Estimates, from a fitted model

# ML-estimated lattice constant a [Å]
SnBiTe3 (R-3): 5.995
AlV4ZnS8 (Fd-3m, no. 227): 10.78
SrCoNiP2 (I4/mmm, no. 139): 3.886
Zr0.6Rh0.4 (P63/mmc): 5.916
Pr2Ga9CoGe2 (P4/nmm, no. 129): 5.085
NdSiPd (P63/mmc, no. 194): 4.218
KAlSi (P4/nmm, no. 129): 4.284
PbMo0.94W0.06O4 (I41/a): 5.470
Ti0.1734Zr0.6936Fe1.463Sb (F-43m, no. 216): 7.09
SrPt2Sn2 (I4/mmm, no. 139): 4.618